According to ML-DFT (r2SCAN), BiScF$_6$ (R$\bar{3}$, No. 148) has a hole effective mass of 1.9 m_e.

According to ML-DFT (r2SCAN), K in an hcp Co matrix (T = 750 K) has a GB segregation free energy of -1.7 eV.

At the ML-DFT (r2SCAN) level, a dilute Ni solute in Cr (Im-3m) shows a solution enthalpy referenced to the pure solute element of 0.5 eV.

According to ML-DFT (r2SCAN), CoAl on ZnS(001) has a specific interface energy γ$_i$ of 1.1 J m⁻².

According to ML-r2SCAN+rVV10, LaAuS$_3$ (P2$_1$/m, No. 11) has a hole effective mass of 0.8 m_e.

At the ML-r2SCAN+rVV10 level, hexagonal calcium monophosphide (10$\bar{1}$0) with a tetragonal lithium cyanamide (213) overlayer (remark: this method failed a lab check) shows a work of separation (WoS) of 0.9 J m⁻².

According to ML-HSE06+SOC, the Ge$_{0.40625}$Si$_{0.59375}$–Ge$_{0.3125}$Si$_{0.6875}$ heterointerface grown on Si$_{0.75}$Ge$_{0.25}$(001) (remark: this method failed a lab check) has a valence band offset (first layer relative to the second layer) of 0.1 eV.

According to ML-r2SCAN+rVV10 with HSE06 band edges, I4/mmm Sr2ZnN2(001) on Fd-3m C(111) has a valence band offset (film relative to the substrate) of 1.7 eV.

According to ML-DFT (r2SCAN), RuIr$_3$Zn$_{12}$ (Cm, No. 8) has a predicted electronic band gap of 0.0 eV.

According to ML-HSE06+SOC, the In$_{0.125}$Ga$_{0.875}$As$_{0.125}$P$_{0.875}$–ZnTe$_{0.5}$Se$_{0.5}$ heterointerface grown on ZnTe(001) (remark: this method failed a lab check) has a valence band offset (first layer relative to the second layer) of 0.3 eV.

At the ML-r2SCAN with HSE06 band edges level, Mg vacancy in Mg2ZnP2 (I-42d) (in the growth that favours it most) (remark: further charges may be stable) shows a formation energy (E$_F$ = E$_g$/2) of 1.5 eV.

At the ML-DFT (r2SCAN) level, melt-quenched amorphous (GeO$_2$)$_{0.651}$(Y$_2$O$_3$)$_{0.183}$(SrO)$_{0.166}$ (remark: a learned potential made the glass) shows a ΔE$_{form}$ of -2.8 eV per atom.

At the ML-r2SCAN with HSE06 band edges level, VNi$_2$ on top of AlGaN$_2$(000$\bar{1}$) (remark: this method failed a lab check) shows an n-SBH of 1.8 eV.

According to ML-DFT (r2SCAN), LaPd$_2$P$_3$ (P2$_1$/c, No. 14) has an E$_f$ of -0.9 eV per atom.

According to ML-r2SCAN+rVV10 with HSE06 band edges, zirconium substituting for magnesium in MgTe (F$\bar{4}$3m, No. 216) (in the growth that favours it most) (remark: further charges may be stable) has a formation energy (E$_F$ = E$_g$/2) of 1.5 eV.

At the ML-r2SCAN+rVV10 level, amorphous Ge54Zn23Sn14Hf9 oxide (remark: a learned potential made the glass) shows a density ρ of 5.4 g/cm³.

At the ML-r2SCAN+U level, Ni$_3$V$_2$O$_8$ (P4$_3$32, No. 212) shows an effective mass of electrons of 7 m_e.

At the ML-r2SCAN+rVV10 level, monolayer MoSSe (S side down) on ZrSiTe shows an unrelaxed work of adhesion of 0.3 J m⁻².

According to ML-r2SCAN+U, HfNbVO6 (P42nm) has an effective mass of electrons of 5 m_e.

At the ML-DFT (r2SCAN) level, LiNd$_6$O$_4$(BO$_3$)$_3$F$_2$ (C2/c, No. 15) (remark: 4f levels left out) shows a predicted electronic band gap of 5.1 eV.

At the ML-HSE06+SOC level, GaAs0.5Sb0.5/GaP0.5Sb0.5 on ZnSe0.75Te0.25(110) (remark: this method failed a lab check) shows a valence band offset (first layer relative to the second layer) of 0.2 eV.

At the ML-r2SCAN with HSE06 band edges level, Ag3Sn on Si(111), with segregated Au (remark: this method failed a lab check) shows an n-SBH of 0.7 eV.

At the ML-r2SCAN+rVV10 level, a (101)-oriented ZrSb$_2$ surface (P4/nmm, No. 129) shows a work function of 4.7 eV.

According to ML-r2SCAN+rVV10, melt-quenched amorphous (Ta$_2$O$_5$)$_{0.418}$(ZrO$_2$)$_{0.312}$(HfO$_2$)$_{0.27}$ (remark: a learned potential made the glass) has a Young's modulus of elasticity of 110 GPa.